A fitted model's guesses (not calculations).

## Cr(110) on Y2Si2O7(111) (thortveitite structure)
ML-r²SCAN+rVV10 with HSE06 band edges results
electron barrier: 1.94 eV

## intermetallic Ta4TiGa3Co56 in R3c, rhombohedral
ML-r2SCAN results
formation energy: -0.03 eV/atom

## La3RhPd2Sb3 in P-62m, La migration by the vacancy mechanism, path: the easiest
ML-r²SCAN on a learned potential's paths results
migration barrier: 2.11 eV

## stack with a mixed oxide of cerium (75%) and strontium (25%) between amorphous SiO2 and amorphous HfO2
ML-r2SCAN results
remark: a learned potential made the glass; this method failed a lab check; the HfO2 is largely crystalline
threshold shift: -0.592 V

## C8H5LiO4 in P21/c, monoclinic, O_i
ML-r²SCAN with HSE06 band edges results
remark: further charges may be stable
transition level above valence band (+1/0): 0.63 eV

## NbAsO4 in Pna21, orthorhombic
ML-HSE06 results
estimated band gap: 3.97 eV

## Cu9Zn8Fe3As4O27 in Cm, monoclinic
ML-r²SCAN+U results
bulk modulus: 135 GPa

## copper vanadium selenide Cu3VSe4 in P-43m, cubic, H_i
ML-r²SCAN with HSE06 band edges results
remark: further charges may be stable
transition level above valence band (0/-1): 1.23 eV